* Ti$_{23}$CrO$_{48}$ (Pmmm): ML-hybrid DFT (HSE06) high-frequency relative permittivity 5.89
* AlScBaTe$_{4}$ (I$\bar{4}$): ML-DFT (r2SCAN) high-frequency dielectric constant ε$_{∞}$ (r2SCAN) 6.48
* Ba2Ca2P2O (I4/mmm): ML-hybrid DFT (HSE06) high-frequency relative permittivity 6.70
* FePO$_{4}$ (ferric phosphate) (Cmmm): ML-HSE06, on the structure from r2SCAN+U high-frequency relative permittivity 4.43
* Bi$_{2}$SrF$_{8}$ (Fmm2): ML-hybrid DFT (HSE06) high-frequency relative permittivity 2.79
* Ca$_{2}$CN$_{2}$F$_{2}$ (P$\bar{3}$m1): ML-hybrid DFT (HSE06) high-frequency relative permittivity 2.58
* PuCs$_{2}$O$_{3}$ (Cmc2$_{1}$): ML-HSE06, on the structure from r2SCAN+U high-frequency relative permittivity 3.34
* orthoenstatite magnesium metasilicate: ML-hybrid DFT (HSE06) high-frequency relative permittivity 2.63